Machine-learning estimates, not calculations

Compound & Symmetry & Case & Functional & Result \\
\hline
zinc-blende InP & - & As–H defect pair (As$_{\mathrm{In}}$–H$_{\mathrm{i}}$) & ML-estimated HSE06 & pair binding energy (positive if bound) for neutral defects 1.25 eV \\
baddeleyite-type HfO$_{2}$ & - & La–Mo defect pair (LaHf–MoHf) & ML-predicted HSE06 & pair binding energy (positive if bound) for La$_{\mathrm{Hf}}$[−] + Mo$_{\mathrm{Hf}}$[2+] -> (La$_{\mathrm{Hf}}$–Mo$_{\mathrm{Hf}}$)[+] 0.67 eV \\
β-Si$_{3}$N$_{4}$ & - & H–Mn defect pair (H$_{\mathrm{i}}$–Mn$_{\mathrm{i}}$) & ML-predicted HSE06 & pair binding energy (positive if bound) for Fermi energy at mid-gap 1.13 eV \\
monoclinic Ga$_{2}$O$_{3}$ & - & B–Mg defect pair (BGa–MgGa) & ML-HSE06 & pair binding energy (positive if bound) for B$_{\mathrm{Ga}}$[0] + Mg$_{\mathrm{Ga}}$[−] -> (B$_{\mathrm{Ga}}$–Mg$_{\mathrm{Ga}}$)[−] 0.16 eV \\
wurtzite GaN & - & Ga–F defect pair (Ga$_{\mathrm{N}}$–F$_{\mathrm{i}}$) & ML-predicted HSE06 & pair binding energy (positive if bound) for Fermi energy at mid-gap 1.81 eV \\
monoclinic ZrO$_{2}$ & - & Ca–Zn defect pair (CaZr–ZnZr) & surrogate HSE06 & pair binding energy (positive if bound) for neutral defects 1.14 eV \\
h-BN & P63/mmc & interstitial K next to interstitial Mn & ML-estimated HSE06 & pair binding energy (positive if bound) for K$_{\mathrm{i}}$[+] + Mn$_{\mathrm{i}}$[+] -> (K$_{\mathrm{i}}$–Mn$_{\mathrm{i}}$)[2+] -0.66 eV \\
alpha-Al$_{2}$O$_{3}$ & R$\bar{3}$c & Nb–Ti defect pair (NbAl–TiAl) & ML-HSE06 & pair binding energy (positive if bound) for Fermi energy at mid-gap 0.41 eV \\